# Neural-network predictions for real and hypothetical materials (not simulated directly)

Th2Zr3Si4 (P2_1/c, no. 14) by ML-DFT (r2SCAN) -> interband ε2 (0.75 eV) 37.4
Y4NiTe2Se (P2/m, no. 10) by ML-r²SCAN+rVV10 -> interband ε2 (0.75 eV) 22.4
Ti2Rh3Ga (P4/mmm, no. 123) by ML-DFT (r2SCAN) -> interband ε2 (0.75 eV) 35.2
Y2CuAu3 (Fmmm, no. 69) by ML-DFT (r2SCAN) -> interband ε2 (0.75 eV) 43.5
MnSc3Ga2Pt2 (P3m1, no. 156) by ML-DFT (r2SCAN) -> interband ε2 (0.75 eV) 39.0
GdRh3 (Pm-3m, no. 221) by ML-DFT (r2SCAN) -> interband ε2 (0.75 eV) 46.6
Sc4Cu2PdGa (R-3m, no. 166) by ML-DFT (r2SCAN) -> interband ε2 (0.75 eV) 28.7
LaZr9Zn2 (R-3, no. 148) by ML-DFT (r2SCAN) -> interband ε2 (0.75 eV) 76
CaPd3B2 (P6/mmm, no. 191) by ML-DFT (r2SCAN) -> interband ε2 (0.75 eV) 33.3
Ca3Rh6Ga5 (Immm, no. 71) by ML-DFT (r2SCAN) -> interband ε2 (0.75 eV) 51.1
Sr3Ca3Ga7Cu4Sn7 (Cmmm, no. 65) by ML-DFT (r2SCAN) -> interband ε2 (0.75 eV) 36.0
MgGa12Ni7 (F-43m, no. 216) by ML-DFT (r2SCAN) -> interband ε2 (0.75 eV) 58
Y2ZnSb4 (P-4m2) by ML-r²SCAN+rVV10 -> interband ε2 (0.75 eV) 19.2
Ag5Co3 (P4/mmm) by ML-DFT (r2SCAN) -> interband ε2 (0.75 eV) 51
Sr2Y5Si4 (C2/m, no. 12) by ML-DFT (r2SCAN) -> interband ε2 (0.75 eV) 19.9
Gd2Cu2Al (Immm, no. 71) by ML-DFT (r2SCAN) -> interband ε2 (0.75 eV) 49.6